formula & method & remark & result \\
\hline
crystalline MoAlC$_{2}$/a-Al$_{2}$O$_{3}$ interface & ML-r²SCAN & a learned potential made the glass & unrelaxed W$_{sep}$ 2.0 J/m² \\
monolayer WSSe (S side down) on In(101) & ML-r2SCAN+rVV10 with HSE06 band edges & this method failed a lab check & n-type barrier height 0.2 eV \\